Machine-learning estimates (not simulated directly).

B2 Mo5 Zn1 (space group I4/mcm) by ML-DFT-r2SCAN → interband ε2 (0.5 eV) 101
PaCo6Si2Sn3C4 (space group P4/mmm) by ML-DFT-r2SCAN → interband ε2 (0.5 eV) 35.4
Ag3 Sc1 Y2 (space group P4/mmm) by ML-DFT-r2SCAN → interband ε2 (0.5 eV) 74
Ag1 Al1 Ba2 (space group R3m) by ML-r²SCAN+rVV10 → interband ε2 (0.5 eV) 44.4
Rh5 Sn1 Zn2 (space group I4/mmm) by ML-DFT-r2SCAN → interband ε2 (0.5 eV) 71
In16CoPd7 (space group I4/mcm) by ML-DFT-r2SCAN → interband ε2 (0.5 eV) 122
La1 Re2 (space group P6₃/mmc) by ML-DFT-r2SCAN → interband ε2 (0.5 eV) 97
Ca1 Pt2 Sr1 (space group P6̄m2) by ML-DFT-r2SCAN → interband ε2 (0.5 eV) 30.6
Zr2Pd2Zn (space group P4/mbm) by ML-DFT-r2SCAN → interband ε2 (0.5 eV) 73
LaNi5Zn7 (space group Imm2) by ML-DFT-r2SCAN → interband ε2 (0.5 eV) 106
Pd1 Zn3 (space group Pmmn) by ML-DFT-r2SCAN → interband ε2 (0.5 eV) 61
Co5 Ir2 Mo5 Si3 (space group Imma) by ML-DFT-r2SCAN → interband ε2 (0.5 eV) 69